Surrogate-model predictions

Ir(111) deposited on La2O2S(0001) | ML-r2SCAN+rVV10 (remark: this method failed a lab check: work of separation) | ideal work of separation (W_sep) 1.4 J m-2
MoSi2(001) deposited on AcH2(110) | ML-r2SCAN+rVV10 | ideal work of separation (W_sep) 1.6 J m-2
AlB2-type YSi2(10-10) deposited on MgAu(111) | ML-r2SCAN+rVV10 | ideal work of separation (W_sep) 1.9 J m-2
Ni(110) deposited on SrP(10-10) | ML-r2SCAN+rVV10 (remark: this method failed a lab check: work of separation) | ideal work of separation (W_sep) 2.6 J m-2
Ni3N(10-11) deposited on BaNiO3(10-10) | ML-r2SCAN+rVV10 (remark: this method failed a lab check: work of separation) | ideal work of separation (W_sep) 1.6 J m-2
Pm-3m SrHg(111) on Pmmn RuB2(110) | ML-r2SCAN+rVV10 | ideal work of separation (W_sep) 2 J m-2
Cmcm CaTi2O4(001) on I4/mmm In(101) | ML-r2SCAN+rVV10 | ideal work of separation (W_sep) 1.3 J m-2
AuSn(0001) deposited on RbHoO2(10-14) | ML-r2SCAN+rVV10 (remark: this method failed a lab check: work of separation) | ideal work of separation (W_sep) 0.8 J m-2
BiTi8O7(010) deposited on LiO(0001) | ML-r2SCAN+rVV10 (remark: this method failed a lab check: work of separation) | ideal work of separation (W_sep) 0.9 J m-2
NdGa2(0001) deposited on MoP(0001) | ML-r2SCAN+rVV10 | ideal work of separation (W_sep) 3.6 J m-2
Pnma LaBO3(101) on R-3c Ba3W2O9(01-12) | ML-r2SCAN+rVV10 | ideal work of separation (W_sep) 0.8 J m-2
Li2S(111) deposited on SrF2(111) | ML-r2SCAN+rVV10 | ideal work of separation (W_sep) 1 J m-2
Pd(111)/B-terminated W2B(001) interface | ML-r2SCAN+rVV10 (remark: this method has passed no lab check, and failed one on pairs that react) | separation work 4.3 J m-2
VTc(110) deposited on CrB4(101) | ML-r2SCAN+rVV10 | ideal work of separation (W_sep) 4.6 J m-2
Zr2Se(010) deposited on Nb3Te(111) | ML-r2SCAN+rVV10 | ideal work of separation (W_sep) 3.2 J m-2
I4/mmm Ca4As2O(101) on Fm-3m K2O(111) | ML-r2SCAN+rVV10 | ideal work of separation (W_sep) 1 J m-2
TiAl(101) deposited on RuB2(001) | ML-r2SCAN+rVV10 | ideal work of separation (W_sep) 4.6 J m-2
Ru(0001) deposited on PdCu3(100) | ML-r2SCAN+rVV10 | ideal work of separation (W_sep) 4 J m-2
PtSn(10-10) deposited on K2PdCl4(100) | ML-r2SCAN+rVV10 (remark: this method failed a lab check: work of separation) | ideal work of separation (W_sep) 0.4 J m-2
SrZnF4(101) deposited on SrH2(011) | ML-r2SCAN+rVV10 | ideal work of separation (W_sep) 1.5 J m-2
Pm-3m TiRu(111) on P-3m1 Sc2C(0001) | ML-r2SCAN+rVV10 | ideal work of separation (W_sep) 3.5 J m-2
RhSi(110) deposited on Y6WO12(01-12) | ML-r2SCAN+rVV10 (remark: this method failed a lab check: work of separation) | ideal work of separation (W_sep) 1.9 J m-2
PdHg(101) deposited on Er(0001) | ML-r2SCAN+rVV10 | ideal work of separation (W_sep) 3 J m-2
TiRu(100) deposited on CsHgF3(100) | ML-r2SCAN+rVV10 (remark: this method failed a lab check: work of separation) | ideal work of separation (W_sep) 4.9 J m-2